Estimated by a model fitted to DFT

1T-PtTe₂(0001) deposited on face-centered cubic silver(111) was studied in estimated r2SCAN+rVV10, where its separation work equals 1.08 J/m².